Estimates for ideal, clean interfaces

crystal & theory & remark & interface separation energy [J/m²] \\
\hline
ZnSe(110) covered by SrMg$_2$Bi$_2$(0001) & ML-predicted r²SCAN+rVV10 & - & 0.62 \\
InTe(100) covered by Ir$_2$P(100) & ML-predicted r²SCAN+rVV10 & - & 2.47 \\
Ti$_5$Se$_4$(110) covered by NbTe$_4$(100) & ML-predicted r²SCAN+rVV10 & - & 0.81 \\
ZrGeTe$_4$(010) covered by TaRu(111) & ML-predicted r²SCAN+rVV10 & this method failed a lab check: work of separation & 1.94 \\